* CsCuZnF6 (Cm), 300 K: ML-r²SCAN+U LTC along the c-axis 1.15 W/m-K
* La3Y2NbHg9 (R-3m): ML-DFT-r2SCAN interband ε2 at 1.5 eV 25.2
* ThAgAt2OF14 (P43), (001) surface, from the bulk band edges: ML-DFT-HSE06 E_vac − E_CBM 6.00 eV
* ZnInCo10 (P6_3/m): ML-DFT-r2SCAN C13 112 GPa
* BaFeCoSb2 (I-4m2): ML-DFT-r2SCAN C13 38 GPa
* Zn2Sr6Mo5Re3O24 (Cmm2): ML-r²SCAN+U largest local moment 1.47 μ_B
* Hf4GeZn (P4/mmm): ML-DFT-r2SCAN optical absorption per unit volume of a small spherical particle in water between 700 and 1350 nm 5.35 μm²/μm³
* MgFeInO4 (P4_122), 300 K: ML-r²SCAN+U LTC along the c-axis 16.8 W/m-K
* R-3m Ba3Nb2O8 (01-12)/P-4m2 Ga2AsP (100) [zincblende (110)] heterointerface: ML-r²SCAN+rVV10 with HSE06 band edges conduction band lineup (Ba3Nb2O8 measured from Ga2AsP) 0.99 eV
* Sn2AsO3F5 (C222_1): ML-r²SCAN+rVV10 shifted to the HSE06 gap n∞ 1.69
* YRhIrGa2 (I-4m2): ML-DFT-r2SCAN colour parameter L* 77.8
* CaFePt6 (P4/mmm): ML-DFT-r2SCAN C33 264 GPa
* MnCuS3 (I4/mmm): ML-DFT-r2SCAN volume per atom 17.3 Å3/atom
* ZrNi deposited on 4H-SiC (0001): ML-r²SCAN with HSE06 band edges (remark: this method failed a lab check) p-type Schottky barrier 1.97 eV
* MgSnAs2 (I-42d), (110) surface: ML-r²SCAN+rVV10 estimated Eg(surface) 0.90 eV
* Ag3SnP7 (P2_1/m), 300 K: ML-r²SCAN+rVV10 phonon thermal conductivity (κph) 3.01 W/m-K